Machine-learning estimates, not calculations

indium monoselenide (0001) [P6_3/mmc] on top of KNdTe2 (10-11) [R-3m] by ML-r2SCAN+rVV10 -> work of separation 0.18 J m⁻²